We used a machine-learned model to estimate what the named method would give for every value below; these are not calculations or measurements. Some random noise has been added.

For the pairing energy (isolated neutral defects minus neutral pair, positive if bound) of monolayer MoS2 in which the S vacancy has captured the S adatom, surrogate HSE06 yields 4.23 eV.
For the binding energy (drop in energy from two distant neutral defects to one neutral pair) for SiC (P63mc) containing one Cr atom in an interstitial position and substitutional Cu on the Si site as nearest neighbours, the surrogate HSE06 value is 4.6 eV.
What does surrogate HSE06 give for the pairing energy (isolated neutral defects minus neutral pair, positive if bound) of the Li interstitial and one C atom in an interstitial position in adjacent positions in the fluorite CaF2 lattice? about 4.4 eV.
Surrogate HSE06 neutral binding energy (referenced to the two isolated neutral defects, positive if pairing is favoured) for a pair of adjacent defects in hexagonal La2O3 comprising the Se-on-O substitution and a single Ti interstitial: 0.4 eV.
The surrogate HSE06 result for the defect-defect binding energy of substitutional Cr on the Si site and the Si vacancy in adjacent positions in the SiC (P63mc) lattice (remark: all defects neutral) is about 1.1 eV.
We consider the 1NN complex of one Ta atom in an interstitial position with a single Na interstitial in wurtzite AlN, for which the surrogate HSE06 neutral binding energy (referenced to the two isolated neutral defects, positive if pairing is favoured) is 1.2 eV.
With surrogate HSE06, the pair dissociation energy (energy needed to split the neutral pair into isolated neutral defects) for a complex of a single Hf vacancy and the Na_Zr substitutional defect at nearest-neighbour separation in Hf0.5Zr0.5O2 in hafnia's polar orthorhombic form, with Hf and Zr in alternate (001) planes is -0.2 eV.
The value we adopt for the surrogate HSE06 pair binding energy of a defect pair in wurtzite AlN with one Sb atom in place of a host N atom next to one Sb atom in place of a host N atom (remark: all defects neutral) is about 1.55 eV.
[surrogate HSE06] The pair binding energy (energy of the isolated neutral defects minus that of the neutral pair) for the first-neighbour pair formed by interstitial Ta and an interstitial Pd atom in fluorite CeO2 is 0.6 eV.
Entry for the W interstitial next to Sc at an interstitial site in zinc-blende BAs: surrogate HSE06 pair dissociation energy (energy needed to split the neutral pair into isolated neutral defects) = 1.3 eV.
According to surrogate HSE06, the defect-pair binding energy (all species neutral, positive for attraction) for the O_i defect next to Si substituting for In in InGaAs2 (P-4m2) equals about 0.8 eV.
With the surrogate HSE06 functional, the pairwise binding energy for hafnon, HfSiO4 with substitutional C on the Si site sitting right next to Cu at a site normally held by Si (remark: all defects neutral) works out to 0.8 eV.
Entry for monolayer MoSe2 containing an adsorbed vanadium atom and Si at a site normally held by Se as nearest neighbours: surrogate HSE06 association energy (energy released on pairing, with all species neutral) = 1.06 eV.
If surrogate HSE06 is used for a complex of substitutional Ge on the Ti site and a single Cu atom replacing Ti at nearest-neighbour separation in rutile TiO2, the resulting pair binding strength (energy by which the neutral pair lies below its separate neutral constituents) is about 0.3 eV.
